Estimated by a model fitted to DFT

## D0a Cu3Al (021) on top of hexagonal NbSe2 (0001)
estimated r²SCAN+rVV10 results
work of separation W_sep: 1.21 J m-2

## A15 W (110) on top of hexagonal Sc5Ge3 (10-10)
estimated r²SCAN+rVV10 results
work of separation W_sep: 3.63 J m-2

## film of Zr (0001) on orthorhombic perovskite-structured LaGaO3 (010)
estimated r²SCAN+rVV10 results
remark: this method failed a lab check: a work of adhesion's change between two substrates
work of separation W_sep: 3.82 J m-2

## Cmcm TaB(111) on R-3c LaAlO3(11-20)
estimated r²SCAN+rVV10 results
remark: this method failed a lab check: work of separation
work of separation W_sep: 2.34 J m-2

## Fm-3m PrN(100) on P-31m SrSb2O6(10-12)
estimated r²SCAN+rVV10 results
work of separation W_sep: 1.62 J m-2

## Fd-3m LiGa(111) on P-3m1 CaI2(0001)
estimated r²SCAN+rVV10 results
remark: this method failed a lab check: work of separation
work of separation W_sep: 0.23 J m-2

## P-31m Ta2N(10-10) on Pm-3m TbHg(110)
estimated r²SCAN+rVV10 results
work of separation W_sep: 3.04 J m-2

## Pm-3m ScPd3(110) on Pnma Cr3C2(001)
estimated r²SCAN+rVV10 results
work of separation W_sep: 3.61 J m-2

## hexagonal Cr2AlC (0001) on top of orthorhombic AlGaN2 (010) [wurtzite (10-10)]
estimated r²SCAN+rVV10 results
remark: this method failed a lab check: work of separation
work of separation W_sep: 2.88 J m-2

## orthorhombic PtSi (100) on top of hexagonal Mg (10-11)
estimated r²SCAN+rVV10 results
work of separation W_sep: 2.46 J m-2

## film of Rh (111) on B-terminated aluminium diboride-structured VB2 (0001)
estimated r²SCAN+rVV10 results
remark: this method has passed no lab check, and failed one on pairs that react
work of separation W_sep: 4.99 J m-2

## film of Pt (001) on rhombohedral trifluoride-structured AlF3 (10−10)
estimated r²SCAN+rVV10 results
remark: this method failed a lab check: a work of adhesion's change between two substrates
work of separation W_sep: 0.23 J m-2

## hexagonal SrCuAs (10-10) on top of TiO2 (100) (P42/mnm)
estimated r²SCAN+rVV10 results
work of separation W_sep: 0.58 J m-2

## tetragonal CoPt (100) on top of orthorhombic BaMgF4 (010)
estimated r²SCAN+rVV10 results
remark: this method failed a lab check: work of separation
work of separation W_sep: 0.5 J m-2

## I4/mmm VNi3(001) on P6222 NbSi2(0001)
estimated r²SCAN+rVV10 results
work of separation W_sep: 4.95 J m-2

## Pm-3m TmAu(110) on R-3m MoB2(10-14)
estimated r²SCAN+rVV10 results
work of separation W_sep: 2.83 J m-2

## rhombohedral B13C2 (01-12) on top of L12 VRh3 (110)
estimated r²SCAN+rVV10 results
work of separation W_sep: 4.74 J m-2

## Fd-3m LiGa(111) on P4mm PbTiO3(100)
estimated r²SCAN+rVV10 results
remark: this method failed a lab check: work of separation
work of separation W_sep: 1.64 J m-2

## P-43m Cu3TaS4(110) on P4/nmm BiOF(001)
estimated r²SCAN+rVV10 results
work of separation W_sep: 0.46 J m-2

## B2 TmTl (111) on top of B32 LiGa (111)
estimated r²SCAN+rVV10 results
work of separation W_sep: 1.55 J m-2

## orthorhombic SrSn (111) on top of tetragonal HgCdTe2 (001) [zincblende (100)]
estimated r²SCAN+rVV10 results
remark: this method failed a lab check: work of separation
work of separation W_sep: 0.74 J m-2

## ε-ZnO2H2 (101) on top of cubic BaS (100)
estimated r²SCAN+rVV10 results
work of separation W_sep: 0.62 J m-2

## CsCl-type HoRh (111) on top of tetragonal SnO2 (101)
estimated r²SCAN+rVV10 results
remark: this method failed a lab check: work of separation
work of separation W_sep: 3.59 J m-2

## WC-type ZrTe (10-10) on top of CsCl-type ErMg (110)
estimated r²SCAN+rVV10 results
work of separation W_sep: 1.66 J m-2